Mg₃NiTe₄ in P4̄3m | ML-r2SCAN+rVV10 shifted to the HSE06 gap | estimated absorption onset energy minus bandgap 0.157 eV
ZrSi₃Ag₆O₁₁ in P1̄ | ML-r2SCAN shifted to the HSE06 gap | estimated absorption onset energy minus bandgap 0.714 eV
Lu₂Pb₂O₇ in Fd3̄m | ML-r2SCAN shifted to the HSE06 gap | estimated absorption onset energy minus bandgap 0.591 eV
La₃SnO₆ in R3̄ | ML-r2SCAN+rVV10 shifted to the HSE06 gap | estimated absorption onset energy minus bandgap 0.096 eV
LiCrV2O7 in P21 | ML-r2SCAN+U shifted to the HSE06 gap | estimated absorption onset energy minus bandgap 0.111 eV
Er₂Si₂S₇ in R3m | ML-r2SCAN shifted to the HSE06 gap (remark: 4f levels left out) | estimated absorption onset energy minus bandgap 0.309 eV
Co₄OF₁₁ in Pmma | ML-r2SCAN+U shifted to the HSE06 gap | estimated absorption onset energy minus bandgap 0.101 eV
Y₂SiAt₂ in R3̄m | ML-r2SCAN+rVV10 shifted to the HSE06 gap | estimated absorption onset energy minus bandgap 0.530 eV
C₁₄H₁₀ClP in P2₁ | ML-r2SCAN+rVV10 shifted to the HSE06 gap | estimated absorption onset energy minus bandgap 0.050 eV
Sr3In2I8 in C2/m | ML-r2SCAN+rVV10 shifted to the HSE06 gap | estimated absorption onset energy minus bandgap 0.101 eV
HoAg₃S₃ in R3̄ | ML-r2SCAN shifted to the HSE06 gap (remark: 4f levels left out) | estimated absorption onset energy minus bandgap 0.090 eV
C₄H₁₄Br₆N₂Pb in P2₁/c | ML-r2SCAN+rVV10 shifted to the HSE06 gap | estimated absorption onset energy minus bandgap 0.058 eV
C₁₃H₁₃BrN₂O₃ in P2₁ | ML-r2SCAN+rVV10 shifted to the HSE06 gap | estimated absorption onset energy minus bandgap 0.044 eV
BiFrSeO₄ in I4̄ | ML-r2SCAN shifted to the HSE06 gap | estimated absorption onset energy minus bandgap 0.104 eV
Sr₂PbTeO₆ in Fm3̄m | ML-r2SCAN shifted to the HSE06 gap | estimated absorption onset energy minus bandgap 1.069 eV
LiMg₂HfF₈ in C2/m | ML-r2SCAN shifted to the HSE06 gap | estimated absorption onset energy minus bandgap 0.245 eV
Na₂IrTe₃O₁₂ in C2/m | ML-r2SCAN shifted to the HSE06 gap | estimated absorption onset energy minus bandgap 0.146 eV
Rb₂TcI₅Br in I4mm | ML-r2SCAN+rVV10 shifted to the HSE06 gap | estimated absorption onset energy minus bandgap 0.251 eV
LiSrOF in Pnma | ML-r2SCAN shifted to the HSE06 gap | estimated absorption onset energy minus bandgap 0.184 eV
ZnTi₃Nb₄O₁₇ in Cmcm | ML-r2SCAN shifted to the HSE06 gap | estimated absorption onset energy minus bandgap 0.390 eV
BaZnTeO₅ in C2/c | ML-r2SCAN shifted to the HSE06 gap | estimated absorption onset energy minus bandgap 0.505 eV
GaAs₂O₆ in Cm | ML-r2SCAN+U shifted to the HSE06 gap | estimated absorption onset energy minus bandgap 0.273 eV
Nb₃Pd₄Bi₄ in I4̄2m | ML-r2SCAN shifted to the HSE06 gap | estimated absorption onset energy minus bandgap 0.474 eV
Mo₃Te₄Se₂ in P3m1 | ML-r2SCAN shifted to the HSE06 gap + spin-orbit coupling | estimated absorption onset energy minus bandgap 0.694 eV
KNaTlF₅ in C2/c | ML-r2SCAN shifted to the HSE06 gap | estimated absorption onset energy minus bandgap 0.386 eV
Cu2HgSiSe2S2 in C2 | ML-r2SCAN shifted to the HSE06 gap | estimated absorption onset energy minus bandgap 0.057 eV
Li₂CdGeTe₄ in I4̄ | ML-r2SCAN+rVV10 shifted to the HSE06 gap | estimated absorption onset energy minus bandgap 0.345 eV
ZnTi(PO₄)₂ in R3 | ML-r2SCAN+U shifted to the HSE06 gap | estimated absorption onset energy minus bandgap 0.051 eV
TbPtSb in F4̄3m | ML-r2SCAN shifted to the HSE06 gap (remark: 4f levels left out) | estimated absorption onset energy minus bandgap 0.066 eV
CsTl4F5 in P-42m | ML-r2SCAN+rVV10 shifted to the HSE06 gap | estimated absorption onset energy minus bandgap 0.177 eV
HfPaTiO6 in C2/c | ML-r2SCAN+U shifted to the HSE06 gap | estimated absorption onset energy minus bandgap 0.074 eV
RbTl₃CdSi₂S₉ in P2₁/m | ML-r2SCAN+rVV10 shifted to the HSE06 gap | estimated absorption onset energy minus bandgap 0.326 eV